Estimated by a model fitted to DFT

a trigonal SiO2 (10-10)/rhombohedral NiBr2 (0001) stack was studied in ML-predicted r²SCAN+rVV10, where its interfacial work of separation equals 0.22 J/m^2.
the Al3Sc (111)/Li2O (110) interface was studied in ML-predicted r²SCAN+rVV10 (remark: this method failed a lab check: a work of adhesion's change between two substrates), where its interfacial work of separation equals 1.33 J/m^2.
Within ML-predicted r²SCAN+rVV10, Ce(111) on CoO-ended PtCoO2(01−11) (delafossite structure) (remark: this method has passed no lab check, and failed one on pairs that react) is found to have an interfacial work of separation of 4.05 J/m^2.
a cubic Yb (111)/tetragonal Ni2B (101) stack was studied in ML-predicted r²SCAN+rVV10, where its interfacial work of separation equals 3.4 J/m^2.